Surrogate-model predictions

At the ML-estimated HSE level, an Ag atom occupying a Si lattice site complexed with an interstitial Cr atom in 4H-silicon carbide (remark: shallow levels aren't counted) shows a (0/-) acceptor level above the valence band of 1.56 eV.

According to ML-HSE, a Ti atom occupying a Hf lattice site complexed with an interstitial Na atom in monoclinic hafnium oxide has an E_bind (positive if bound) for (Ti_Hf–Na_i)^- from Ti_Hf^2- + Na_i^+ of 1.12 eV.

At the ML-r²SCAN level, the Se–vacancy pair moving on the N sublattice in wurtzite aluminum nitride (charge state 0) shows a migration barrier of 5.13 eV.

According to surrogate HSE, interstitial F next to interstitial Mn in monoclinic ZrO2 (P21/c) (remark: shallow levels aren't counted) has a (3+/2+) triple donor level above the valence band of 1.23 eV.

At the ML-estimated r²SCAN level, F hopping between interstitial positions in wurtzite gallium nitride (charge state +1) shows a migration barrier of 1.71 eV.

At the ML-HSE level, a C atom occupying a N lattice site complexed with an interstitial vanadium atom in β-silicon nitride (P6_3/m) shows an E_bind (positive if bound) for neutral pair from neutral constituents of 3.14 eV.

At the ML-predicted HSE level, a C atom occupying an O lattice site complexed with a Sc atom occupying an Al lattice site in α-alumina (R-3c) shows an E_bind (positive if bound) for (C_O–Sc_Al)^4+ from C_O^4+ + Sc_Al^0 of 0.51 eV.

According to ML-predicted HSE, a Mg atom occupying a B lattice site complexed with an interstitial F atom in cubic boron arsenide (F-43m) has an E_bind (positive if bound) for Fermi energy at the valence band edge of 1.19 eV.

According to ML-estimated HSE, Mn hopping between interstitial positions in anatase titanium dioxide (charge state 0) has a migration barrier of 0.76 eV.

According to estimated HSE, a Sr atom occupying a Ga lattice site complexed with a Ga self-interstitial in beta-gallium oxide has an E_bind (positive if bound) for neutral pair from neutral constituents of 4.05 eV.

According to ML-predicted r²SCAN, Si hopping between interstitial positions in zincblende aluminum arsenide (charge state +2) has a migration barrier of 1.07 eV.

According to ML-r²SCAN, In hopping between interstitial positions in wurtzite beryllium oxide (charge state +3) has a migration barrier of 1.72 eV.

At the ML-predicted HSE level, a Mn atom occupying a Zr lattice site complexed with a Sb atom occupying a Hf lattice site in monoclinic HZO (Pc) (an ordered alloy) shows an E_bind (positive if bound) for (Mn_Zr–Sb_Hf)^+ from Mn_Zr^0 + Sb_Hf^+ of 0.13 eV.

At the ML-estimated HSE level, Cu on C's site next to a vacancy of C in C (Fd-3m) shows an E_bind (positive if bound) for (Cu_C–V_C)^3- from Cu_C^2- + V_C^- of 5.91 eV.

At the surrogate HSE level, a Ga atom occupying a Si lattice site complexed with an Y atom occupying a Si lattice site in quartz (silica) (P3_221) shows an E_bind (positive if bound) for (Ga_Si–Y_Si)^2- from Ga_Si^- + Y_Si^- of -1.15 eV.

At the ML-predicted HSE level, an Al atom occupying a Cu lattice site complexed with a C atom occupying a Cu lattice site in cuprite (cuprous oxide) shows an E_bind (positive if bound) for (Al_Cu–C_Cu)^2+ from Al_Cu^+ + C_Cu^+ of 0.22 eV.